{"formula": "tetragonal ordered K0.25Na0.75Cl", "sg": "I-42m", "xc": "ML-r²SCAN+rVV10", "hole effective mass mh* in the (001) plane [m0]": 3.8}
{"formula": "orthorhombic Sr4Ag3In", "sg": "Pmm2", "xc": "ML-DFT-r2SCAN", "ε2^inter(1 eV)": 27.7}